Estimated by a model fitted to DFT

We ran surrogate HSE06 on Nb on the Zr sublattice and Sn at a site normally held by Zr side by side in baddeleyite (ZrO2) (remark: shallow levels aren't counted) and found that its transition level above valence band (-1/-2) is 4.16 eV.

We ran ML-estimated HSE06 on a Cr atom at an interstitial site beside a S atom occupying an O site in hexagonal La2O3 and found that its binding energy for S_O(+2) + Cr_i(+3) → S_O–Cr_i(+5) is -0.29 eV.

We ran estimated HSE06 on the F_O-Mo_Si complex in hafnon, HfSiO4 and found that its fixed-charge binding energy (q = +3) is -0.74 eV.

We ran ML-HSE06 on the La_Zn-V_Zn pair in charge state -1 in ZnS (zinc-blende) and found that its migration barrier is 1.94 eV.

When a nearest-neighbor pair of Ga in place of one Al atom and substitutional Ca on the La sublattice in rhombohedral perovskite LaAlO3 is calculated with estimated HSE06, the binding energy (positive if they attract) (Ca_La(-1) + Ga_Al(0) → Ca_La–Ga_Al(-1)) is -0.01 eV.

We ran ML-r2SCAN on vanadium migration by the interstitial mechanism in SiGe (space group F-43m) (ordered zinc-blende, charge +1) and found that its migration barrier is 1.11 eV.

We ran ML-predicted HSE06 on Fe at an interstitial site directly beside a vacancy on the Ge sublattice in quartz-type GeO2 (remark: shallow levels aren't counted) and found that its thermodynamic charge transition level (+2/+1) from the valence band is 0.76 eV.

When carbon at a zirconium site paired with a lithium atom at an interstitial site in zircon, ZrSiO4 is calculated with ML-estimated HSE06, the pair binding energy for a Fermi level at mid-gap is 1.22 eV.

When the 1NN complex of a single Ti atom replacing Hf with interstitial Li in polar orthorhombic HfO2 is calculated with surrogate HSE06, the complex binding energy with E_F at mid-gap is 0.38 eV.

We ran ML-estimated HSE06 on Ca occupying one Al site immediately neighbouring one F atom in place of a host O atom in corundum (Al2O3) and found that its pair binding energy for a Fermi level at the valence band's top is 0.02 eV.

We ran surrogate HSE06 on interstitial Ge diffusion in AlAs (space group F-43m) (zinc-blende, charge +2) and found that its migration barrier is 1.4 eV.

When a P atom occupying a C site beside Ge in place of one Si atom in zinc-blende SiC is calculated with surrogate HSE06, the binding energy (positive if they attract) (Ge_Si(0) + P_C(+1) → Ge_Si–P_C(+1)) is -0.05 eV.

We ran ML-HSE06 on the 1NN complex of the Ga_Zr substitutional defect with the Fe interstitial in HfZrO4 (space group Pc) (an ordered alloy) (remark: shallow levels aren't counted) and found that its (-1/-3) level measured from the valence band maximum is 5.26 eV.

When Si on Mo's site next to interstitial O in molybdenite (MoS2) (space group P63/mmc) is calculated with estimated HSE06 (remark: shallow levels aren't counted), the 0/-1 thermodynamic level below the CBM is 0.97 eV.

When Te on the P site paired with a C interstitial in zinc-blende GaP is calculated with ML-HSE06, the binding energy at E_F = mid-gap is 0.28 eV.

We ran surrogate r2SCAN on C(i) with charge +4 in Y3Al5O12 (space group Ia-3d) (garnet) and found that its diffusion barrier is 1.46 eV.